Surrogate-model predictions

With ML-predicted HSE06 hybrid DFT, we obtain for the Sb-H pair (Sb_Si–Hᵢ) in α-quartz SiO₂ (P3₂21) a complex binding energy (Fermi energy at the valence band edge, > 0 is attractive) of -1.14 eV.
With ML-predicted HSE06 hybrid DFT, we obtain for the complex formed by a Ta-on-Hf substitution and the vanadium interstitial in m-HfO₂ a complex binding energy (neutral defects, > 0 is attractive) of 0.65 eV.
With ML-predicted HSE06 hybrid DFT, we obtain for the Li-P pair (Li_Zn–P_Zn) in wurtzite ZnO a complex binding energy ((Li_Zn-P_Zn)²⁺ from Li_Zn⁻ + P_Zn³⁺, > 0 is attractive) of 1.56 eV.
With estimated HSE06 hybrid DFT, we obtain for the Ca-Li pair (Ca_Zr–Li_Zr) in monoclinic ZrO₂ (P2₁/c) a complex binding energy (Fermi level at the host's own trapped hole's level, > 0 is attractive) of 0.64 eV.
Calculations on the Zn-F pair (Zn_C–Fᵢ) in 4H-SiC (P6₃mc) with ML-predicted HSE06 hybrid DFT yield a complex binding energy (Fermi energy at the valence band edge, > 0 is attractive) of 1.42 eV.
With ML-predicted HSE06 hybrid DFT, we obtain for the Cl-H pair (Cl_As–Hᵢ) in cubic GaAs a complex binding energy (neutral defects, > 0 is attractive) of 1.79 eV.
With estimated HSE06 hybrid DFT, we obtain for Mn on Zn's site next to interstitial O in InGaZnO4 (P2/m) (an ordered alloy) a complex binding energy ((Mn_Zn-Oᵢ)⁰ from Mn_Zn⁰ + Oᵢ⁰, > 0 is attractive) of 0.35 eV.
Calculations on the Na-Ta pair (Na_Sn–Ta_Sn) in α-SnO (P4/nmm) with ML-estimated HSE06 hybrid DFT yield a complex binding energy ((Na_Sn-Ta_Sn)⁰ from Na_Sn⁻ + Ta_Sn⁺, > 0 is attractive) of 0.31 eV.
Calculations on the La-Se pair (La_Zr–Se_O) in ordered Hf₀.₅Zr₀.₅O₂ (Pc) (modeled as an ordered alloy) with estimated HSE06 hybrid DFT yield a complex binding energy (Fermi energy at the conduction band edge, > 0 is attractive) of 0.33 eV.
Calculations on the Li-Mo pair (Li_Ga–Mo_Ga) in wurtzite GaN (P6₃mc) with surrogate HSE06 hybrid DFT yield a complex binding energy (neutral defects, > 0 is attractive) of 4.39 eV.
With ML-HSE06 hybrid DFT, we obtain for interstitial Co next to interstitial N in diamond cubic Si (Fd-3m) a complex binding energy ((Coᵢ-Nᵢ)⁺ from Coᵢ⁺ + Nᵢ⁰, > 0 is attractive) of 0.89 eV.
With ML-estimated HSE06 hybrid DFT, we obtain for the N-Ti pair (N_B–Ti_B) in h-BN (P6₃/mmc) a complex binding energy ((N_B-Ti_B)²⁻ from N_B⁻ + Ti_B⁻, > 0 is attractive) of 1.64 eV.